# ML estimates (not simulated directly)

ML-r2SCAN+rVV10 gives a-Si$_{0.44}$N$_{0.56}$ (density 2.332 g/cm³) (remark: a learned potential made the glass) a formation energy of -0.90 eV/atom. ML-r²SCAN predicts that the (321) surface of La3Cd [Pm-3m] has a surface energy of 0.79 J/m². ML-r2SCAN+rVV10 predicts that P3AsS6 [Pmc21] (remark: without LO-TO splitting) has a highest zone-center phonon frequency of 636 cm⁻¹. ML-r²SCAN gives Ca$_4$ScGa$_2$GePd$_{11}$ [No. 25] a predicted band gap of 0.00 eV. ML-r2SCAN+rVV10 predicts that the monolayer MoSe$_2$/Pt(100) interface has a unrelaxed work of separation of 1.43 J/m². ML-r²SCAN predicts that Zn$_3$Ta in contact with a-HfO$_2$ (remark: a learned potential made the glass; this method failed a lab check) has an effective work function of 3.79 eV. ML-r2SCAN with HSE06's shift gives amorphous Ta48Nb23Y16Zr13 oxide (remark: a learned potential made the glass; this method failed a lab check) a predicted Tauc gap of 4.49 eV. ML-HSE06 gives TiRu$_2$O$_7$ [No. 136] a predicted band gap of 1.08 eV. ML-r²SCAN predicts that BaAgMgF$_7$ [No. 14] has a shear modulus of 25.7 GPa. ML-r2SCAN with HSE06 band edges gives the NiSb$_2$/O-terminated diamond(110) interface (remark: this method failed a lab check) an electron barrier of 3.72 eV. ML-r²SCAN predicts that Mg$_8$Zn$_5$Au$_5$ [No. 166] has a predicted band gap of 0.00 eV. ML-r²SCAN predicts that Sc3Ni2Si [P4/mmm] has a predicted band gap of 0.00 eV.